Calculated results with some random noise added

{"formula": "alpha-Al2O3", "sg": "R-3c, rhombohedral", "case": "fluorine-vacancy pair (FO–VO)", "xc": "approximate hybrid DFT (HSE06)", "(3+/2+) charge transition level above the VBM [eV]": 3.23}